According to ML-r2SCAN meta-GGA, Rh5Ir4 (space group I4/mmm) has an estimated energy gap of 0.00 eV.

At the ML-r2SCAN+rVV10 with HSE06 band edges level, the 1L Sb₂Te₃/Rh (110) interface (remark: this method failed a lab check) shows an n-SBH of -0.08 eV.

At the ML-r2SCAN meta-GGA level, a CaNi₂Si₂(2 0 1) slab (space group P4/nmm) shows a work function Φ of 3.75 eV.

At the ML-r2SCAN+rVV10 with HSE06 band edges level, Pnma Ir2Si(010) on P21/c As2S3(010) (remark: this method failed a lab check) shows an n-SBH of 1.58 eV.